Estimated by a model fitted to DFT

Crystal & Symmetry & Case & Method & Result \\
\hline
TaN & P-6m2 & Pd migration by the vacancy mechanism, WC-type, on N's site, paired with a vacancy of N & estimated r2SCAN & migration enthalpy 4.58 eV \\
ZrO2 & - & interstitial In in the +3 charge state, tetragonal & ML-r2SCAN & migration barrier 2.04 eV \\